| crystal | functional | remark | hole barrier from the first layer into the second [eV] |
|---|---|---|---|
| β-In₀.₅Al₀.₅GaO₃/β-Ga₁.₇₅In₀.₂₅O₃ interface, coherently strained to (2̄01)-oriented β-Al₀.₂₅Ga₁.₇₅O₃ | an ML model of a dielectric-dependent hybrid+SOC | this method failed a lab check | 0.3 |